Properties predicted by machine learning for real and hypothetical materials:

With ML-r2SCAN shifted to the HSE06 gap, we obtain for Bi2 F4 Te1 (space group P4₂/mnm) a direct absorption onset at α = 1 μm⁻¹ of 1.73 eV.